Estimates, from a fitted model

# ML-estimated electrical resistivity [μΩ cm]; ML-estimated rigidity [GPa]
Bi2 Sr1 (Cmcm, #63) is 72 17.5
Co$_{0.97}$Ru$_{0.03}$Si is 139 111
Y4B5 is 46.3 75
Cu5Te3 is 95 23.2
antimony phosphide is 82 28.2
Dy1 Y3 is 87 24.2
Ir3 Sn1 is 70 97
C1 O3 Ta3 is 83 135
Ru2 Sr1 (Imma, #74) is 75 35.7
SmMn4Ga8 is 108 59
SrPdHg is 18.8 22.8
CaHoSb is 89 34.4
PrGe3Ir is 45.2 51
Mn4SiSb3 is 174 38.0
Al7 Ni16 V6 is 139 66
As2 Pd2 Tm1 is 44.9 35.9
Eu2 Ir2 Mg1 is 86 33.4
C1 Fe2 Pr1 Rh2 is 152 52
Sr$_{3}$Mg$_{2}$Ge$_{1.8}$Ga$_{0.2}$ is 117 24.9
Ce1 Ge9 Ni2 (P6/mmm, #191) is 52 52
Ca1 Cu1 In1 is 19.1 27.4
Mo$_{0.94}$W$_{0.06}$C$_{1.007}$ is 21.8 249
Ge1 Pd2 V1 is 131 35.0
Ga1 Mn1 Ru2 is 69 116